Estimated by a model fitted to DFT

the monazite-structured LaPO4 (001)/K (110) interface was studied in ML-estimated r2SCAN+rVV10 (remark: this method failed a lab check: a work of adhesion's change between two substrates), where its interfacial cleavage energy equals 0.61 J m-2.
tetragonal BaS3 (001) covered by rhombohedral PtTe (0001) was studied in ML-estimated r2SCAN+rVV10 (remark: this method failed a lab check: work of separation), where its work of separation (WoS) equals 0.27 J m-2.
A15 Nb3Au (110) covered by orthorhombic HfSi (001) was studied in ML-estimated r2SCAN+rVV10, where its work of separation (WoS) equals 3.74 J m-2.
Within ML-estimated r2SCAN+rVV10, orthorhombic AuSn4 (010) covered by cubic TiC (100) is found to have a work of separation (WoS) of 1.35 J m-2.
Within ML-estimated r2SCAN+rVV10, R-3m B6P(01-12) on P-3m1 Ba3MgNb2O9(0001) is found to have a work of separation (WoS) of 1.72 J m-2.
cubic Ag2O (100) covered by bcc W (100) was studied in ML-estimated r2SCAN+rVV10 (remark: this method failed a lab check: work of separation), where its work of separation (WoS) equals 4.5 J m-2.
Within ML-estimated r2SCAN+rVV10, the rhombohedral MoB2-structured MoB2 (01−12)/In (101) interface (remark: this method has passed no lab check, and failed one on pairs that react) is found to have an interfacial cleavage energy of 2.3 J m-2.
trigonal CaMg2N2 (10-11) covered by hexagonal Ru (10-10) was studied in ML-estimated r2SCAN+rVV10 (remark: this method failed a lab check: work of separation), where its work of separation (WoS) equals 1.86 J m-2.
Within ML-estimated r2SCAN+rVV10, tetragonal Cu2ZnSnSe4 (100) covered by tetragonal Fe2B (001) (remark: this method failed a lab check: work of separation) is found to have a work of separation (WoS) of 2.14 J m-2.
Within ML-estimated r2SCAN+rVV10, P63mc BeO(0001)B on Pbcm PbO(100) is found to have a work of separation (WoS) of 0.9 J m-2.
Within ML-estimated r2SCAN+rVV10, orthorhombic BiVO4 (010) covered by orthorhombic Ti6Ge5 (010) (remark: this method failed a lab check: work of separation) is found to have a work of separation (WoS) of 1.51 J m-2.
Within ML-estimated r2SCAN+rVV10, cubic ZnS (110) covered by chalcopyrite MgGeP2 (100) is found to have a work of separation (WoS) of 0.66 J m-2.
Within ML-estimated r2SCAN+rVV10, columbite MgNb2O6 (100) covered by TaN (10-10) [P-62m] (remark: this method failed a lab check: work of separation) is found to have a work of separation (WoS) of 2.79 J m-2.
tetragonal Nb21S8 (100) covered by α-MoGe2 (100) was studied in ML-estimated r2SCAN+rVV10, where its work of separation (WoS) equals 3.12 J m-2.
P63mc MoN(10-10) on C2/m CoGe(001) was studied in ML-estimated r2SCAN+rVV10, where its work of separation (WoS) equals 2.98 J m-2.
Within ML-estimated r2SCAN+rVV10, P42/n Nb3Si(100) on R-3m MoB2(10-11) is found to have a work of separation (WoS) of 4.53 J m-2.
hexagonal WB2 (0001) covered by pyrite-type PdSb2 (111) was studied in ML-estimated r2SCAN+rVV10, where its work of separation (WoS) equals 3.15 J m-2.
rock-salt InTe (100) covered by NaCl-type ThGe (100) was studied in ML-estimated r2SCAN+rVV10, where its work of separation (WoS) equals 1.23 J m-2.
R-3m BaNiF6(11-20) on R-3m RbSmS2(0001) was studied in ML-estimated r2SCAN+rVV10, where its work of separation (WoS) equals 0.64 J m-2.
Within ML-estimated r2SCAN+rVV10, Fm-3m Co(111) on Fm-3m SrO(100) (remark: this method failed a lab check: work of separation) is found to have a work of separation (WoS) of 0.86 J m-2.
orthorhombic Ag3Sn (001) covered by tetragonal Nb3B2 (110) was studied in ML-estimated r2SCAN+rVV10, where its work of separation (WoS) equals 3 J m-2.
Within ML-estimated r2SCAN+rVV10, cubic SrHg (111) covered by cubic ScPt3 (110) is found to have a work of separation (WoS) of 2.9 J m-2.
P63/mmc Hf(0001) on Pm-3m TlCl(110) was studied in ML-estimated r2SCAN+rVV10 (remark: this method failed a lab check: work of separation), where its work of separation (WoS) equals 1.49 J m-2.
Within ML-estimated r2SCAN+rVV10, perovskite NdRhO3 (001) covered by cubic NiAl (110) (remark: this method failed a lab check: work of separation) is found to have a work of separation (WoS) of 2.78 J m-2.
β-TeO3 (01-12) covered by bcc W (110) was studied in ML-estimated r2SCAN+rVV10 (remark: this method failed a lab check: work of separation), where its work of separation (WoS) equals 6.68 J m-2.
Within ML-estimated r2SCAN+rVV10, C15 NdPt2 (100) covered by tetragonal FePt (001) is found to have a work of separation (WoS) of 4.06 J m-2.
Within ML-estimated r2SCAN+rVV10, Pnma Pt3Ge2(100) on I4/mcm Nb5Ge3(110) is found to have a work of separation (WoS) of 4.12 J m-2.
Within ML-estimated r2SCAN+rVV10, Fm-3m NdSe(100) on Fm-3m TiN(100) is found to have a work of separation (WoS) of 1.17 J m-2.
Within ML-estimated r2SCAN+rVV10, orthorhombic CuSbS2 (001) covered by tetragonal TiGa3 (001) (remark: this method failed a lab check: work of separation) is found to have a work of separation (WoS) of 1.55 J m-2.
Heusler Co2MnSn (111) covered by cubic YZn (111) was studied in ML-estimated r2SCAN+rVV10, where its work of separation (WoS) equals 3.72 J m-2.
Within ML-estimated r2SCAN+rVV10, cubic LaNi2 (111) covered by fcc Ag (111) is found to have a work of separation (WoS) of 2.12 J m-2.
Within ML-estimated r2SCAN+rVV10, Pm-3n Mo3Si(110) on Pm-3m MgAu(110) is found to have a work of separation (WoS) of 2.85 J m-2.